Surrogate-model predictions

{"compound": "monoclinic ZrO2", "system": "P substituting for Zr paired with Sn substituting for Zr", "method": "surrogate HSE06", "binding energy (positive if they attract) (Fermi level at mid-gap) [eV]": 0.36}
{"compound": "LiTaO3", "space_group": "R3c", "system": "Fe migration by the interstitial mechanism, rhombohedral, charge +2", "method": "surrogate r2SCAN", "energy barrier for diffusion (excluding formation) [eV]": 1.51}